# Machine-learning estimates for materials that may not exist

orthorhombic RbPrZnSe$_3$ (Cmcm, #63) by ML-r²SCAN and r²SCAN+rVV10 -> static permittivity 11
amorphous Ni55Al45 oxide by ML-r²SCAN+rVV10 (remark: a learned potential made the glass) -> Young's modulus 129 GPa
tetragonal La$_4$TaC$_5$ (I4/mmm, #139), neutral point defect V$_\text{C}$, carbon-rich environment by ML-r2SCAN meta-GGA -> defect formation energy 0.0 eV
BiGeTe3 (P6222), at 300 K by ML-r2SCAN meta-GGA -> isotopically pure lattice thermal conductivity 1.2 W/(m K)
monoclinic B3O6Sm (No. 15) by ML-HSE06 hybrid DFT -> static permittivity 9
orthorhombic Sr$_2$Si (Pnma, #62), point defect P$_\text{Si}$ by ML-r²SCAN with HSE06 band edges (remark: further charges may be stable) -> transition level above valence band (+1/0) 0.8 eV
δ-Ni$_2$Si (001)/hexagonal molybdenum disulfide (0001) interface by ML-r²SCAN+rVV10 with HSE06 band edges (remark: this method failed a lab check) -> electron barrier 0.6 eV
orthorhombic TeAuIn$_2$ (Cmcm, #63) by ML-r2SCAN meta-GGA -> phonon-limited resistivity at 300 K 36 μΩ cm
Fe(110) on SrVO3(110) (cubic perovskite structure) by ML-r²SCAN+rVV10 (remark: this method failed a lab check) -> work of separation 2.0 J/m²
TiMnFe3Ge (P63mc), (21-30) surface by ML-r²SCAN+rVV10 -> surface energy 2.5 J/m2
ruthenium aluminide (110) on tin dioxide (101) by ML-r²SCAN+rVV10 with HSE06 band edges -> electron barrier -0.1 eV
rhombohedral Pd$_2$AuGe$_4$ (R$\bar{3}$m, #166) by ML-r2SCAN meta-GGA -> energy of formation -0.1 eV/atom
ThPtSi4 (Cmcm), neutral Si vacancy, Si-rich by ML-r2SCAN meta-GGA -> defect formation energy 0.1 eV
monoclinic Li$_4$VBr$_6$F (Cm, #8) by ML-r²SCAN+U -> shear modulus 11 GPa
monoclinic ordered Hf$_4$Ta$_{3.75}$Nb$_{1.25}$ (Cm, #8) by ML-r2SCAN meta-GGA -> energy of formation 0.1 eV/atom
rhombohedral RbTmO$_2$ (0001) grown on orthorhombic dicalcium silicide (001), fit 2 by ML-r²SCAN+rVV10 with HSE06 band edges (remark: 4f levels left out) -> valence offset (film less substrate) -0.3 eV
monoclinic ordered Mg$_{0.5}$Cd$_{0.5}$As$_2$ (Pc, #7), point defect As$_\text{Mg}$ by ML-DD-RSH-CAM (remark: further charges may be stable) -> transition level above valence band (+1/0) 1.0 eV
tetragonal Li$_3$CdGeAs$_{13}$ (I$\bar{4}$2d, #122) by ML-r2SCAN meta-GGA -> shear modulus 16 GPa
tetragonal TiWPd$_4$ZnSc (P4/mmm, #123), (1 1 2) facet by ML-r2SCAN meta-GGA -> surface energy 1.7 J/m2
triclinic CaSiO$_3$ (P$\bar{1}$, #2), point defect Br$_\text{O}$ by ML-HSE06 hybrid DFT (remark: further charges may be stable) -> transition level above valence band (+1/0) 5.1 eV
tungsten disulfide monolayer in contact with molybdenum (100) by ML-r²SCAN+rVV10 -> unrelaxed work of separation 1.9 J/m²
a-Al$_{24.1}$Ge$_{11.1}$Ta$_{1.9}$O$_{63}$ by ML-HSE06 hybrid DFT (remark: a learned potential made the glass) -> estimated gap with tail states 5.0 eV
amorphous Si67Y22Co11 oxynitride with 49% N by ML-r²SCAN with HSE06's shift (remark: a learned potential made the glass; this method failed a lab check) -> estimated Tauc gap 4.0 eV
monoclinic Li$_2$SnSe$_3$ (Cc, #9), point defect V$_\text{Li}$ by ML-DD-RSH-CAM (remark: further charges may be stable) -> transition level above valence band (0/-1) 0.9 eV
4H silicon carbide (10$\bar{1}$0) grown on cubic lutetium oxide (100) by ML-r²SCAN+rVV10 with HSE06 band edges -> valence offset (film less substrate) 2.0 eV
orthorhombic SiSe$_2$ (Ibam, #72), point defect O$_\text{Se}$ by an ML model of the study of a defect (r²SCAN+rVV10, against HSE06's band edges) (remark: further charges may be stable) -> defect's formation energy in mid-gap, under the growth that favours it 1.0 eV
C15 NdPt$_2$ (110)/orthorhombic Si$_2$CN$_4$ (100) junction by ML-r²SCAN+rVV10 (remark: this method failed a lab check) -> work of separation 1.9 J/m²
amorphous Al0.6In0.4O1.5 on monolayer MoTe2 by ML-r²SCAN with hybrid band edges (remark: a learned potential made the glass; this method failed a lab check) -> electron barrier -0.1 eV
gallium arsenide–In$_{0.4375}$Ga$_{0.5625}$As$_{0.0625}$P$_{0.9375}$ heterointerface (substrate: InAs$_{0.875}$P$_{0.125}$(001)) by ML-HSE06+SOC (remark: this method failed a lab check) -> electron barrier from the first layer into the second 0.3 eV
SrMg4O5 (I4/mmm) by ML-HSE06 hybrid DFT -> electronic permittivity 3.2
monoclinic C$_9$H$_6$OS (Pc, #7), (1 1 $\bar{2}$) facet by ML-r2SCAN meta-GGA -> surface energy 0.1 J/m2
Ba8In7GaAg8P16 (P3m1) by ML-r2SCAN meta-GGA -> shear modulus 29 GPa